Estimates, from a fitted model

For each compound: ML-estimated band gap energy [eV]; ML-estimated volume per atom [Å³]; ML-estimated thermal conductivity λ [W/(m K)]
Zn0.03Cd0.97S: 2.45 25 9.0
Dy3AlS6: 2.92 22 1.58
Ga1.95Rb0.1Se2.9: 2.27 25 1.37
cubic Rb2NaVCl6 (Fm-3m, #225): 2.60 26 1.01
La3AlCuSe7: 2.05 25 0.82
orthorhombic Ca0.2SiMn0.8N2 (Pna2_1, #33): 3.42 11.3 6.7
SrZnS2: 3.31 23 1.79
Ti0.8CuGe1.2S4: 0.75 18.9 1.13
In0.4Ga1.6SiSnSe6: 1.92 26 0.66
AgBS2: 3.36 16.6 1.51
TlAg5(PSe4)2: 1.62 25 0.186
Ba2InWO6: 1.40 14.2 3.33
CsAg5(PS4)2: 2.61 23 0.258
Rb0.06K1.94La2Sb2S9: 2.21 27 0.95
Eu(SbTe2)2: 0.41 33 0.74
YZn3Sn3As7: 0.67 25 1.75
FeBr0.03Cl2.97: 2.20 23 1.94
CrBi3Se6: 0.25 26 0.68
Mg(ZnN)2: 1.90 10.9 6.2
Hg0.3Zn0.7S: 2.28 21 1.78
K0.4Cs0.6I: 5.70 49 0.87
PtS0.9O0.1: 1.01 17.7 10.9
Sr3N0.736Br0.184O0.06Sb: 1.22 29 1.08
DyIr4In2Ge4: 0.33 18.1 2.75
Zn8B5O15F: 3.45 11.2 3.77
Si0.99Ge0.01O2: 8.63 12.9 5.7
NaSb3Te2Se3: 0.72 29 0.59
KV4N7: 0.94 12.8 8.2
S3Br3NO4: 2.64 22 1.51
LiGeO6: 4.37 11.9 3.48
Ga2S0.9Se2.1: 2.46 24 1.76
La2Mo0.9Al0.1O6: 3.48 14.7 2.78